ML estimates for known or invented materials:

According to ML-r2SCAN+rVV10, the (11-1) surface of Ge31MoNbPo7Se24 [Cm] has a specific surface energy of 0.38 J/m².
At the ML-HSEsol level, cubic Ag₃Si₃Ge₂As₆ [I-43m, #217] shows an enthalpy of formation of -0.07 eV/atom.
At the ML-r2SCAN+rVV10 level, triclinic Na₂Bi₂MoSe₃O₅ [P1, #1] shows a modulus of rigidity (G) of 20.6 GPa.
At the ML model of the study of adsorption in HSE06 (starting from r2SCAN's structures) level, the (100) surface of BSn2 [Fm-3m] shows an E_ads(H) from HSE06 of -0.14 eV.
At the ML-r2SCAN+rVV10 level, ML SnS₂/Zn (10-10) shows an unrelaxed W_sep of 0.54 J/m².
At the ML-r2SCAN+rVV10 level, Sb₃₂Se₆₂Zr₆ glass (remark: a learned potential made the glass) shows a mass per unit volume of 5.14 g/cm³.
According to ML-r2SCAN, amorphous Te74Fe26 oxide (remark: a learned potential made the glass) has an ε(0) of 20.5.
According to ML-HSE06, rhombohedral CdTlPS [R3m, #160] has an ε∞ of 8.6.
According to ML-HSE06, S on As's site in Ge2SnAs3 [C2/m] (remark: further charges may be stable) has a transition level ε(1+/0) measured from the VBM of 0.75 eV.
At the ML-HSE06 + SOC level, an In₀.₅Ga₀.₅As₀.₃₁₂₅P₀.₆₈₇₅/Si₀.₄₃₇₅Ge₀.₅₃₁₂₅Sn₀.₀₃₁₂₅ heterostructure, pseudomorphic on Ge(110) (remark: this method failed a lab check) shows a VBO (In₀.₅Ga₀.₅As₀.₃₁₂₅P₀.₆₈₇₅ − Si₀.₄₃₇₅Ge₀.₅₃₁₂₅Sn₀.₀₃₁₂₅) of -0.48 eV.
At the ML-r2SCAN level, orthorhombic SrAl₅FeNi₂Pd₆ [Immm, #71] shows a bulk modulus B0 of 126 GPa.
At the ML-r2SCAN level, Ga₄₁Sb₃₀Se₂₉ glass (remark: a learned potential made the glass) shows an ε(0) of 21.9.